A machine-learned model estimated all of the following values to approximate the stated functional; they are not calculations or measurements. Some random noise has been added.

The short answer is that the ML-estimated r2SCAN relaxed adhesion energy (work per area to split the interface, minimized over which surface keeps the impurity) for the Bi(0001)/TaN(10-10) (tungsten carbide structure) interface after the addition of 8.9e14 atoms/cm² of Zr (remark: not checked against measurements) is about 2.00 J/m2.
With the ML-estimated r2SCAN functional, the relaxed work of separation (impurity left on the energetically preferred surface) for Sn(100) on ZrO2(001) (tetragonal zirconia structure) with B at an areal density of 5.6 nm^-2 where the two meet (remark: not checked against measurements) works out to 0.3 J/m2.
The ML-estimated r2SCAN number for the work of separation (relaxed, with the impurity staying on whichever surface gives the lower energy) of rock salt-type MgO(001) covered first with 6.2 S atoms per square nanometre and then with Mg(0001) (remark: not checked against measurements) is 0.3 J/m².
Density functional theory with ML-estimated r2SCAN+rVV10 puts the relaxed work of separation (impurity left on the energetically preferred surface) for the Al(001)/LiF(001) (rock salt structure) interface after the addition of F at an areal density of 14.1 nm^-2 (remark: this method failed a lab check: a work of adhesion's change between two substrates) at 0.37 J/m².
The ML-estimated r2SCAN relaxed film-substrate work of separation for a layer of Sn(100) on a substrate of Al-ended V2AlC(0001) (211 MAX structure) with an amount of S equivalent to 1/2 ML sandwiched between them (remark: not checked against measurements) is about 0.11 J/m².
The relaxed interfacial work of separation obtained with ML-estimated r2SCAN for the In(101)/Mo-ended SrMoO3(001) (cubic perovskite structure) interface after the addition of Cr at an areal density of 5.1 nm^-2 (remark: not checked against measurements) is 1.3 J/m².
Modelling the Ti(0001)/LaScO3(010) (orthorhombic perovskite structure) junction incorporating C at 7.1 atoms per nm² (remark: this method failed a lab check: a work of adhesion's change between two substrates) with ML-estimated r2SCAN+rVV10, one finds that the relaxed film-substrate work of separation is 2.86 J/m².
For the impurity-modified work of separation for TiN(001) on FeSi-type CoSi(001) with 3.9e14 atoms/cm² of B where the two meet (remark: not checked against measurements), the ML-estimated r2SCAN value is 1.46 J/m2.
The work of adhesion (energy per area to part the interface into relaxed surfaces, leaving the impurity where the energy is lower) that ML-estimated r2SCAN+rVV10 assigns to an interface holding Cl at 10.3 atoms per nm² between Cr(110) and anti-CdI2-type Ta2C(01-11) (remark: this method has passed no lab check, and failed one on pairs that react) is about 1.1 J/m².
As for the Re(0001)/wurtzite-type ZnO(10-10) boundary decorated with N at 12.9 atoms per nm² (remark: not checked against measurements), the relaxed interfacial work of separation with ML-estimated r2SCAN comes out at 0.4 J/m2.
If you need the work of separation (relaxed, with the impurity staying on whichever surface gives the lower energy) for the Au(111)/O-ended PtCoO2(0001) (delafossite structure) interface with Zr at a dose of 1.3e15 cm^-2 (remark: this method has passed no lab check, and failed one on pairs that react), ML-estimated r2SCAN+rVV10 gives 5.2 J/m².
We report the ML-estimated r2SCAN relaxed work of separation for In(101) bonded to tetragonal zirconia-type ZrO2(101) with 6.2e14 Al atoms per square centimetre in between (remark: not checked against measurements) as 0.9 J/m2.
Property: relaxed separation work (lower of the values for leaving the impurity on the film or on the substrate); system: the Pb(111)/Hf-ended HfB2(0001) (aluminium diboride structure) junction incorporating C at an areal density of 6.5 nm^-2 (remark: not checked against measurements); ML-estimated r2SCAN value: about 1.15 J/m2.
Based on ML-estimated r2SCAN+rVV10, the relaxed film-substrate work of separation for a layer of Y(0001) on a substrate of rock salt-type HfC(001) with 3.7 atoms of P per square nanometre sandwiched between them (remark: this method has passed no lab check, and failed one on pairs that react) is estimated at 2.4 J/m2.
